Surrogate-model predictions

According to ML-estimated r²SCAN+rVV10, the Os (0001)/rock salt-structured NaCl (110) interface (remark: this method failed a lab check: a work of adhesion's change between two substrates) has a work of separation of 0.61 J/m².
According to ML-estimated r²SCAN+rVV10, the Ti2C (111) [Fd-3m]/Au (111) [Fm-3m] interface has a work of separation of 4.22 J/m².
According to ML-estimated r²SCAN+rVV10, the VRh3 (100) [Pm-3m]/PrMg2 (100) [Fd-3m] interface has a work of separation of 3.71 J/m².
According to ML-estimated r²SCAN+rVV10, the YSi2 (11-20) [P6/mmm]/PbSb2O6 (10-11) [P-31m] interface (remark: this method failed a lab check: work of separation) has a work of separation of 1.78 J/m².
At the ML-estimated r²SCAN+rVV10 level, the Pt3Sn (111)/fluorite-structured NiSi2 (110) interface (remark: this method has passed no lab check, and failed one on pairs that react) shows a work of separation of 2.9 J/m².
According to ML-estimated r²SCAN+rVV10, the TmMg (100) [Pm-3m]/Rh2O3 (100) [Pbcn] interface (remark: this method failed a lab check: work of separation) has a work of separation of 5.39 J/m².
According to ML-estimated r²SCAN+rVV10, the Pt (001)/molybdenum disilicide-structured WSi2 (110) interface (remark: this method has passed no lab check, and failed one on pairs that react) has a work of separation of 4.81 J/m².
At the ML-estimated r²SCAN+rVV10 level, the HgCdTe2 (100) [P-4m2] [zincblende (110)]/Ca3WO6 (010) [P21/c] interface shows a work of separation of 0.48 J/m².
According to ML-estimated r²SCAN+rVV10, the W (110) [Pm-3n]/Cu3Au (110) [Pm-3m] interface has a work of separation of 4.39 J/m².
At the ML-estimated r²SCAN+rVV10 level, the Ir2P (110) [Fm-3m]/Co2FeGa (100) [Fm-3m] interface shows a work of separation of 4.28 J/m².
According to ML-estimated r²SCAN+rVV10, the TiRe (100) [Pm-3m]/GeTe (111) [Fm-3m] interface (remark: this method failed a lab check: work of separation) has a work of separation of 3.09 J/m².
According to ML-estimated r²SCAN+rVV10, the Mo3Ge (100) [Pm-3n]/LaMg3 (100) [Fm-3m] interface has a work of separation of 2.56 J/m².
According to ML-estimated r²SCAN+rVV10, the W2B (101) [I4/mcm]/Y3Ge4 (001) [Cmcm] interface has a work of separation of 3.57 J/m².
At the ML-estimated r²SCAN+rVV10 level, the NiAl (110) [Pm-3m]/InAs (110) [F-43m] interface (remark: this method failed a lab check: work of separation) shows a work of separation of 1.32 J/m².
According to ML-estimated r²SCAN+rVV10, R-3 La4Ti3O12(10-14) on P63mc GaN(11-20) has a work of separation of 1.7 J/m².
According to ML-estimated r²SCAN+rVV10, the La (111) [Fm-3m]/Cu2GeTe3 (101) [Imm2] interface has a work of separation of 1.97 J/m².
According to ML-estimated r²SCAN+rVV10, Ta(110) on La-ended La2SiO5(010) (X1 oxyorthosilicate structure) (remark: this method failed a lab check: a work of adhesion's change between two substrates) has a work of separation of 1.75 J/m².
According to ML-estimated r²SCAN+rVV10, the NiAs (10-10) [P63/mmc]/Co2MnSn (110) [Fm-3m] interface has a work of separation of 2.28 J/m².
According to ML-estimated r²SCAN+rVV10, I4/mmm Ca4As2O(101) on P42/mnm SnO2(100) has a work of separation of 1.22 J/m².
At the ML-estimated r²SCAN+rVV10 level, the Cu2MgSiSe4 (010) [Pmn21]/Sm2O2S (0001) [P-3m1] interface shows a work of separation of 0.61 J/m².
At the ML-estimated r²SCAN+rVV10 level, the TbZn (100) [Pm-3m]/BAs (100) [F-43m] interface (remark: this method failed a lab check: work of separation) shows a work of separation of 3.13 J/m².
At the ML-estimated r²SCAN+rVV10 level, the LaNi2 (110) [Fd-3m]/Nb3Au (110) [Pm-3n] interface shows a work of separation of 4.26 J/m².
According to ML-estimated r²SCAN+rVV10, the BaBiO3 (10-1) [C2/m]/CaCl2 (010) [Pnnm] interface has a work of separation of 0.8 J/m².
At the ML-estimated r²SCAN+rVV10 level, the NbP (001) [I41md]/TeO2 (101) [P41212] interface (remark: this method failed a lab check: work of separation) shows a work of separation of 3.42 J/m².